Surrogate-model predictions

At the surrogate r2SCAN+rVV10 level, Pm-3m NdB6(111) on R-3m Bi2Te2Se(0001) (remark: this method failed a lab check: work of separation) shows a work of separation of 0.4 J/m². At the surrogate r2SCAN+rVV10 level, MoP2(111) with a NdHg(100) overlayer shows a work of separation of 2.7 J/m². At the surrogate r2SCAN+rVV10 level, hexagonal MoTe2(0001) with a CoGa(111) overlayer (remark: this method failed a lab check: work of separation) shows a work of separation of 1.2 J/m². At the surrogate r2SCAN+rVV10 level, Fd-3m HfW2(100) on Im-3m V(100) shows a work of separation of 5.1 J/m². At the surrogate r2SCAN+rVV10 level, LuTaO4(010) with an Al(110) overlayer (remark: this method failed a lab check: work of separation) shows a work of separation of 0.8 J/m². According to surrogate r2SCAN+rVV10, Im-3m Nb(100) on P-3m1 CaCd2As2(10-11) (remark: this method failed a lab check: work of separation) has a work of separation of 2.2 J/m². At the surrogate r2SCAN+rVV10 level, Pm-3m TbZn(110) on I41md NbAs(001) shows a work of separation of 3.4 J/m². According to surrogate r2SCAN+rVV10, P63/mmc Hf(10-11) on R32 Ni3Se2(11-20) has a work of separation of 4.3 J/m².